To the reader: each result here is what a machine-learned model estimates the named functional would give, not a calculation or measurement. Some random noise has been added.

With estimated HSE, the capture energy (drop in energy on adding one neutral interstitial to the neutral cluster) for a single sodium interstitial attached to the vacancy-dopant cluster SiV in diamond-cubic Ge is 1.5 eV.
Property: binding energy (positive if they attract) (between neutral defects); system: a defect pair of a substitutional tin impurity at the zinc site and the nitrogen interstitial (Sn_{Zn}–Nᵢ) in B4 zinc(II) oxide; estimated HSE value: 2.42 eV.
Estimated HSE | the carbon–tellurium complex (C_i–Te_O) in cubic Sc2O3 | binding energy (positive if they attract) (between neutral defects) | about 0.5 eV
This section concerns the arsenic–beryllium complex (As_Si–Be_Si) in zincblende Si0.5Ge0.5 (F-43m, chemically ordered alloy), whose binding energy E_b (neutral pair from neutral constituents, > 0 is attractive) in estimated HSE is about 1.8 eV.
For a single ruthenium interstitial at the buried interface of Ga0.7La0.3O1.5-covered Si(001) (remark: an idealized interface; a learned potential made the glass), we find the estimated r²SCAN bulk-to-interface segregation energy to be 0.0 eV.
Method: estimated HSE; property: binding energy (positive if they attract) (between neutral defects); structure: the Co_i-Zn_Ge associate in zinc-blende SiGe (an ordered alloy); value: 1.9 eV.
Within the estimated r2SCAN+rVV10 approximation, the work of separation (relaxed, with the impurity staying on whichever surface gives the lower energy) for an interface holding 5.7 atoms of nitrogen per square nanometre between Al3Sc(111) and IrO2(100) (remark: this method has passed no lab check, and failed one on pairs that react) takes the value 5.3 J m-2.
Question: For substitutional sulfur on the Si site in the interfacial region of ScGa3/Si(110) (remark: an idealized interface), what is the solute segregation energy (energy with the dopant at its preferred interface site less that with it in the semiconductor) in estimated r²SCAN? Answer: -2.16 eV.
The relaxed separation energy per unit area for the Ru(0001)/α-cristobalite-type SiO2(101) junction incorporating 3.7e14 fluorine atoms per square centimetre (remark: not checked against measurements), according to estimated r²SCAN, is about 0.6 J m-2.
Turning to a pair made of a C-on-N substitution and a Li interstitial in GaN, the estimated HSE pairing energy (neutral defects, > 0 is attractive) amounts to 2.9 eV.
The entry for a pair made of an oxygen atom occupying a germanium lattice site and a gold atom occupying a silicon lattice site in zincblende GeSi (long-range-ordered alloy) records the estimated HSE E_bind (> 0 is attractive) for neutral defects as about 2.1 eV.
With exchange and correlation described by estimated HSE, the pair binding energy for neutral defects (energy released on pairing) for Be on Ti's site next to Se on O's site in tetragonal SrTiO3 (I4/mcm) is 1.7 eV.
Question: For a vacancy of Sr next to interstitial Co in tetragonal SrTiO3 (I4/mcm), what is the binding energy Eb (neutral defects, positive = bound) in estimated HSE? Answer: about 4.7 eV.
Result for beryllium on a host lattice site at the plane of contact between TiCu2Al and Ge(111) (remark: an idealized interface), estimated r²SCAN level, segregation energy per dopant atom: about -1.3 eV.
